Sn2CuEu [Cmcm] / ML-r2SCAN / Drude plasma frequency 3.27 eV
BiK3P2S8 [R-3m] / ML-r2SCAN / static dielectric constant 12.0